Estimates for ideal, clean interfaces

Formula & Method & Remark & Work of separation W$_{sep}$ [J m-2] \\
\hline
Zr(0001) on LaGaO3(010) (orthorhombic perovskite structure) & surrogate r2SCAN+rVV10 & this method failed a lab check: a work of adhesion's change between two substrates & 3.82 \\
cubic AgBr(100) deposited on trigonal SrMg$_{2}$Sb$_{2}$(0001) & surrogate r2SCAN+rVV10 & - & 0.91 \\
orthorhombic Ag$_{3}$Sn(001) deposited on rhombohedral NaHF$_{2}$(11-20) & surrogate r2SCAN+rVV10 & this method failed a lab check: work of separation & 0.31 \\
monoclinic NbAs$_{2}$(001) deposited on rutile-type IrO$_{2}$(100) & surrogate r2SCAN+rVV10 & - & 4.09 \\
copper zinc germanium sulfide (110) (I$\bar{4}$2m) on top of lanthanum aluminate (10$\bar{1}$4) (R$\bar{3}$c) & surrogate r2SCAN+rVV10 & - & 0.72 \\
P63/mmc Lu(0001) on P42/mnm Ti2N(110) & surrogate r2SCAN+rVV10 & - & 3.43 \\
tetragonal Ba$_{2}$PbO$_{4}$(001) deposited on cubic CaO(100) & surrogate r2SCAN+rVV10 & - & 0.64 \\
cubic PtAl(111) deposited on hexagonal Nb$_{3}$Se$_{4}$(11-20) & surrogate r2SCAN+rVV10 & - & 1.37 \\
Im-3m W(110) on Pm-3m VIr3(110) & surrogate r2SCAN+rVV10 & - & 5.83 \\
orthorhombic MoO$_{3}$(100) deposited on orthorhombic ZnSb(100) & surrogate r2SCAN+rVV10 & - & 0.35 \\
rhombohedral RbTbSe$_{2}$(10-11) deposited on trigonal Se(10-10) & surrogate r2SCAN+rVV10 & - & 0.33 \\
MgCu2-type ZrW$_{2}$(111) deposited on hexagonal MoTe$_{2}$(0001) & surrogate r2SCAN+rVV10 & this method failed a lab check: work of separation & 1.74 \\
Al(001) on VB(101) (CrB structure) & surrogate r2SCAN+rVV10 & this method has passed no lab check, and failed one on pairs that react & 3.37 \\
inverse perovskite Ti$_{3}$InN(100) deposited on trigonal Hf$_{2}$N$_{2}$S(0001) & surrogate r2SCAN+rVV10 & this method failed a lab check: work of separation & 3.03 \\
tetragonal NbP(101) deposited on rhombohedral SrNiF$_{6}$(11-20) & surrogate r2SCAN+rVV10 & this method failed a lab check: work of separation & 3.06 \\
tetragonal CrO$_{2}$(101) deposited on hexagonal Be(10-10) & surrogate r2SCAN+rVV10 & - & 3.08 \\